Estimates for ideal, clean interfaces

## Pm-3m CuAu3(100) on C2/m Pt3Si(110)
ML-r2SCAN+rVV10 results
work of separation: 3.13 J m⁻²

## silver(100)/zirconium disilicide (001) junction
ML-r2SCAN+rVV10 results
work of separation: 2.08 J m⁻²

## P63/mmc Os(10-11) on P63mc BeO(10-10)
ML-r2SCAN+rVV10 results
remark: this method failed a lab check: work of separation
work of separation: 1.48 J m⁻²

## I-42d CuGaS2(101) on Pnnm OsP2(001)
ML-r2SCAN+rVV10 results
work of separation: 1.58 J m⁻²

## I4/mcm CuAl2(101) on I4/mcm SrS2(100)
ML-r2SCAN+rVV10 results
remark: this method failed a lab check: work of separation
work of separation: 1.79 J m⁻²

## SrCu2O2(100)/calcium orthostannate (010) junction
ML-r2SCAN+rVV10 results
work of separation: 1.28 J m⁻²

## vanadium nitride (100)/iridium(100) junction
ML-r2SCAN+rVV10 results
work of separation: 3.3 J m⁻²

## P63/mmc Ru(10-10) on Pnma Cr3C(010)
ML-r2SCAN+rVV10 results
work of separation: 7.16 J m⁻²

## Fd-3m LiGa(110) on Pnnm NiSb2(101)
ML-r2SCAN+rVV10 results
work of separation: 1.25 J m⁻²

## Cmcm CaAg(111) on P42/mnm SnO2(101)
ML-r2SCAN+rVV10 results
remark: this method failed a lab check: work of separation
work of separation: 2.83 J m⁻²

## Nb3Pt(110)/yttrium oxide (110) junction
ML-r2SCAN+rVV10 results
remark: this method failed a lab check: work of separation
work of separation: 2.21 J m⁻²

## LuIr2(110)/CoGa(110) junction
ML-r2SCAN+rVV10 results
work of separation: 3.69 J m⁻²

## ditantalum nitride (10-10)/neodymium gallate (110) junction
ML-r2SCAN+rVV10 results
remark: this method failed a lab check: work of separation
work of separation: 2.54 J m⁻²

## niobium gallium carbide (0001)/Zr2N2S(0001) junction
ML-r2SCAN+rVV10 results
remark: this method failed a lab check: work of separation
work of separation: 3.63 J m⁻²

## platinum monogermanide (011)/lead zirconate (011) junction
ML-r2SCAN+rVV10 results
remark: this method failed a lab check: work of separation
work of separation: 1.26 J m⁻²

## La(111) on TaN-ended TaN(11−21) (ε-TaN structure)
ML-r2SCAN+rVV10 results
remark: this method has passed no lab check, and failed one on pairs that react
work of separation: 2.78 J m⁻²